At the ML-r2SCAN+rVV10 with HSE06 band edges level, Rh(111) on LiYF4(101) (scheelite structure) shows an n-type barrier height of 4.65 eV.

At the ML-HSE level, Rb₃Al₂P₃O₁₂ (P2₁2₁2₁) shows an estimated bandgap energy of 6.56 eV.

According to ML-r²SCAN, NiCoMo₃B₅ (Cmcm) has an estimated bandgap energy of 0.00 eV.

At the ML-r2SCAN+rVV10 with HSE06 band edges level, the cubic Al(100)/tetragonal AgTaF₆(001) interface (remark: this method failed a lab check) shows an n-type barrier height of 1.54 eV.

According to ML-r2SCAN+rVV10, CaLa2ZrSe6 (C2/c) (at 300 K) has a phonon thermal conductivity of the isotopically pure crystal of 1.24 W/m-K.

According to ML-r²SCAN, Au₂Rh₄Pd₈Ag₃Ni₁₆ (C2/m) has a bulk modulus K of 182 GPa.

At the ML-r²SCAN level, the Ce₂Rb₃CsF₁₂ (112̄) surface (P2/m) shows an ionisation energy of 7.95 eV.

According to ML-r2SCAN, quasi-harmonic to first order, LuCaSi₂ (P2₁/m) has a direction-averaged linear expansion coefficient αL(300 K) computed with the r2SCAN functional of 11.3 ppm/°C.